At the ML-DFT (r2SCAN) level, orthorhombic Ca₁₁LaNb₉Sn₆Au₄ (Cmcm) shows an interband imaginary permittivity ε″ at 0.5 eV of 40.6. According to ML-DFT (r2SCAN), tetragonal Y₄PtAu₃ (P4/mmm) has an interband imaginary permittivity ε″ at 0.5 eV of 60. According to ML-DFT (r2SCAN), orthorhombic Cr₃In₉Ga₂Fe₂₀Ge₆ (Pmmn) has an interband imaginary permittivity ε″ at 0.5 eV of 65. According to ML-DFT (r2SCAN), Ti4W3Pd (Pmmm) has an interband imaginary permittivity ε″ at 0.5 eV of 98. According to ML-r²SCAN+rVV10, tetragonal Sr₄Bi₈Pd₃Pt₃ (I4/mmm) has an interband imaginary permittivity ε″ at 0.5 eV of 74. According to ML-DFT (r2SCAN), hexagonal AgZn₃Al₃ (P6₃/m) has an interband imaginary permittivity ε″ at 0.5 eV of 238. At the ML-DFT (r2SCAN) level, tetragonal MgTi₂Sn₂ (P4/mbm) shows an interband imaginary permittivity ε″ at 0.5 eV of 40.1. According to ML-r²SCAN+rVV10, ZnAuIn2Se4 (I-42m) has an interband imaginary permittivity ε″ at 0.5 eV of 3.13. According to ML-DFT (r2SCAN), SrMgAu2Ga (I-4m2) has an interband imaginary permittivity ε″ at 0.5 eV of 66. At the ML-DFT (r2SCAN) level, monoclinic Ba₂Pd₆WGe (C2/m) shows an interband imaginary permittivity ε″ at 0.5 eV of 39.6. According to ML-DFT (r2SCAN), La4ScAg5 (P4/mmm) has an interband imaginary permittivity ε″ at 0.5 eV of 62. At the ML-DFT (r2SCAN) level, trigonal InSnPd₁₂S₃ (P3m1) shows an interband imaginary permittivity ε″ at 0.5 eV of 67.